Neural-network predictions (not first-principles results).

Fluorine at the oxygen position in MgO<sub>2</sub>Zn in No. 33 was studied in ML-r²SCAN with HSE06 band edges (remark: further charges may be stable), where its (+1/0) donor level above the valence band equals 3.81 eV.
The (10-1) surface of Ag<sub>15</sub>Au<sub>2</sub>Ir<sub>15</sub>S<sub>32</sub> in No. 12 (from the bulk band edges) was studied in ML-HSE, where its IP equals 5.67 eV.
Within ML-HSE, vanadium at the gallium position in GaS<sub>6</sub>Y<sub>3</sub> in No. 36 (remark: further charges may be stable) is found to have a (0/−1) acceptor level above the valence band of 2.22 eV.
Within ML-r²SCAN with hybrid band edges, Dy<sub>0.6</sub>Nb<sub>0.4</sub>O<sub>1.9</sub> on a GaN substrate (remark: a learned potential made the glass; this method failed a lab check; 4f levels left out) is found to have a conduction band offset (CBO, Dy<sub>0.6</sub>Nb<sub>0.4</sub>O<sub>1.9</sub> relative to GaN) of 1.18 eV.
LaO<sub>0.91</sub>N<sub>0.39</sub> on a GaN substrate was studied in ML-r²SCAN with hybrid band edges (remark: a learned potential made the glass; this method failed a lab check), where its conduction band offset (CBO, La<sub>1</sub>O<sub>0.91</sub>N<sub>0.39</sub> relative to GaN) equals 0.48 eV.
Within ML-r²SCAN+U+rVV10, F<sub>19</sub>Ni<sub>11</sub>O<sub>2</sub>Tl in No. 60 is found to have a modulus of elasticity in shear of 44.3 GPa.
a SrZrO<sub>3</sub>/KTaO<sub>3</sub> heterostructure, coherently strained to (001)-oriented SrTiO<sub>3</sub> was studied in an ML model of a dielectric-dependent hybrid + SOC (remark: this method failed a lab check), where its CBM of KTaO<sub>3</sub> relative to SrZrO<sub>3</sub> equals -1.94 eV.
an InP/MgTe heterostructure, coherently strained to (001)-oriented GaSb was studied in ML-HSE06 + SOC (remark: this method failed a lab check), where its VBM of InP relative to MgTe equals 0.40 eV.
The (10-10) surface of Pd<sub>5</sub>RhSb<sub>3</sub> in No. 193 was studied in ML-RPBE, where its DFT-RPBE adsorption energy E<sub>ads</sub> of N equals 1.64 eV.
Al<sub>0.48</sub>Ge<sub>0.25</sub>Ta<sub>0.17</sub>Y<sub>0.1</sub>O<sub>1.795</sub> glass was studied in an ML model of a learned potential, where its density equals 4.36 g/cm³.
Within ML-GGA-PBEsol, V2Fe3Si5Ru in Pm is found to have a modulus of elasticity in shear of 119 GPa.
Within ML-r²SCAN+rVV10, cubic CsPbBr<sub>3</sub>(100) on cubic ZrOS(100) (remark: this method failed a lab check) is found to have a work of interfacial separation of 1.12 J/m^2.
Au<sub>6</sub>MnZn in No. 123 was studied in ML-r²SCAN, where its plasma frequency equals 6.42 eV.
GaLiNiZr in No. 216 was studied in ML-r²SCAN, where its enthalpy of formation equals -0.54 eV/atom.
Within ML-r²SCAN with HSE06 band edges, hydrogen in an interstitial position in BiNiSc in No. 216 (in the growth environment that most promotes this defect) (remark: further charges may be stable) is found to have a defect formation energy with E<sub>F</sub> halfway between the VBM and CBM of 1.53 eV.
Au<sub>2</sub>Co<sub>2</sub>GaIn<sub>5</sub> in No. 44 was studied in ML-r²SCAN, where its plasma frequency equals 3.42 eV.
Within ML-r²SCAN, the (010) surface of ZnAl4As4Te in Cmc21 is found to have an IP of 5.42 eV.
Hf<sub>0.12</sub>Ti<sub>0.06</sub>As<sub>0.33</sub>Se<sub>0.49</sub> glass was studied in ML-r²SCAN with HSE06's shift (remark: a learned potential made the glass; this method failed a lab check), where its estimated band gap energy by the Tauc method equals 1.50 eV.
In<sub>2</sub>NSc<sub>3</sub> in No. 164 was studied in ML-r²SCAN, where its ρ(300 K) equals 33.8 μΩ cm.
InAs/Al0.375Ga0.625Sb on GaSb(110) was studied in ML-HSE06 + SOC (remark: this method failed a lab check), where its CBM of Al<sub>0.375</sub>Ga<sub>0.625</sub>Sb relative to InAs equals 1.27 eV.
Zr<sub>0.46</sub>Ta<sub>0.38</sub>La<sub>0.16</sub>O<sub>2.11</sub> glass was studied in ML-r²SCAN with HSE06's shift (remark: a learned potential made the glass; this method failed a lab check), where its estimated band gap energy by the Tauc method equals 4.93 eV.
Within ML-r²SCAN, the (10-17) surface of Al5Ag21SnAs9 in R3m is found to have a surface energy of 0.59 J/m^2.
a rock-salt ThSe(100) contact to orthorhombic Ca<sub>2</sub>SiO<sub>4</sub>(010) was studied in ML-r²SCAN+rVV10 with HSE06 band edges (remark: this method failed a lab check), where its E<sub>c</sub> − E<sub>F</sub> at the interface equals 0.86 eV.
a film of cubic Lu<sub>2</sub>Ti<sub>2</sub>O<sub>7</sub>(110) on cubic Si(100) was studied in ML-r²SCAN+rVV10 with HSE06 band edges, where its VBM of Lu<sub>2</sub>Ti<sub>2</sub>O<sub>7</sub> relative to Si equals -3.34 eV.